# Machine-learning estimates (not calculations)

According to ML-r2SCAN with HSE06's shift, amorphous S oxynitride with 40% N (remark: a learned potential made the glass; this method failed a lab check) has an estimated Tauc gap of 4.07 eV.
According to ML-HSE06, amorphous Ga–Ge–Se (15 at.% Ga, 32 at.% Ge and 53 at.% Se) (remark: a learned potential made the glass) has an estimated gap without tail states of 2.05 eV.
At the ML-r2SCAN level, BeO₈Sn₂Zn₃ (space group P2₁) shows a hole mass of 3.4 m_e.
According to ML-r2SCAN, the AlPdRe (111) surface (space group Cmcm) has a surface energy of 2.19 J/m².
According to ML-r2SCAN, CN₂Na₂Sn (space group Immm) has an electronic permittivity by r2SCAN of 4.67.
At the ML-r2SCAN level, CaPrPtZn₃ (space group Imm2) shows a bulk modulus of 68 GPa.
At the ML-HSE06 + SOC level, the interface of Al₀.₆₈₇₅In₀.₃₁₂₅N with Al₀.₇₅In₀.₂₅N on Al₀.₃₇₅Ga₀.₆₂₅N(10−10) (remark: this method failed a lab check) shows an electron barrier from the first layer into the second of 0.25 eV.
According to ML-r2SCAN, largely disordered Al3Cu on amorphous SiO2 (remark: a learned potential made the glass; this method failed a lab check) has an effective work function of 3.85 eV.
According to ML-r2SCAN, Au₂Nb₂ReRu (space group P4mm) has an energy of formation of -0.15 eV per atom.
According to ML-PBEsol, GeLiNi (space group P-6m2) has a resistivity at 300 K of 12.6 μΩ cm.
According to ML-r2SCAN, In₂₄NbO₅₆V₇ (space group Fmm2) has a hole mass of 6.8 m_e.
According to ML-r2SCAN with HSE06 band edges, Mg on Al's site in Al2GeSe (space group I-42d) (remark: further charges may be stable) has a transition level above valence band (+1/0) of 0.31 eV.
According to ML-r2SCAN+rVV10, the In₃RuSb₁₂Zn₈ (11-1) surface (space group P1) has a surface energy of 0.63 J/m².
At the ML-r2SCAN level, the (100) surface of Ca2Ir2Sn (space group Fdd2) shows a work function of 3.40 eV.
At the ML-r2SCAN level, the interface between NbPt and a-HfO₂ (remark: a learned potential made the glass) shows a unrelaxed work of separation of 2.95 J/m².
At the ML-r2SCAN+rVV10 level, the interface between Ce (001) and β-silicon nitride-type Si₃N₄ (10−10) (remark: this method failed a lab check) shows a work of separation of 3.31 J/m².
At the ML-r2SCAN level, AsCuGaP₃Si₂ (space group P1) shows a hole mass of 0.44 m_e.
At the ML-r2SCAN with HSE06 band edges level, a lanthanum substitutional on barium (La(Ba)) in BaNb₂O₆ (barium metaniobate) (space group C2/m) (remark: further charges may be stable) shows a transition level above valence band (+1/0) of 4.28 eV.
At the ML-HSE06 + SOC level, Zn0.8125Cd0.1875S0.625Se0.375/Al0.5625Ga0.4375As0.75P0.25 on InP(001) (remark: this method failed a lab check) shows a hole barrier from the first layer into the second of -0.80 eV.
According to ML-r2SCAN+rVV10, Hg₆Li₂O₇ (space group P4₂nm) has an energy of formation of -0.73 eV per atom.
According to ML-r2SCAN, the SbSe₃Y (20-1) surface (space group P2₁/m) (from the bulk band edges) has an ionization potential of 5.41 eV.
According to ML-r2SCAN+rVV10 with HSE06 band edges, a film of tetragonal Ba₂ZnN₂ (001) on trigonal Ag₂BaS₂ (10-11) has a valence offset (film less substrate) of 0.93 eV.
At the ML-r2SCAN level, TiSe (titanium(II) selenide) (space group P-6m2) shows a mean linear thermal expansion at 300 K of 9.5 ppm/K.
At the ML-r2SCAN level, In₂S₈TiZr₃ (space group R-3m) shows an energy of formation of -1.44 eV per atom.